Estimates, from a fitted model

For each compound: ML-estimated band gap [eV]; ML-estimated bulk modulus [GPa]; ML-estimated formation energy [eV atom⁻¹]; ML-estimated polycrystalline Young's modulus [GPa]; ML-estimated Knoop hardness [GPa]
Sr₂FeOsO₆: 1.14 158 -2.3 169 9.9
Rb₂PrInTe₄: 1.78 18.5 -1.2 28.0 1.22
SmSiBiO₅: 3.77 106 -2.8 137 5.9
LiGaS₁.₁₂Se₀.₈₈: 3.60 47.1 -1.2 55 2.62
Yb2Dy2CoO7: 3.21 159 -3.4 184 10.5
BiOsS: 0.59 135 -0.17 200 5.9
Na3Co2AsO6: 2.64 73 -1.7 76 3.51
Ba2V2Cd0.99Hg0.01O8: 3.24 78 -2.7 87 4.25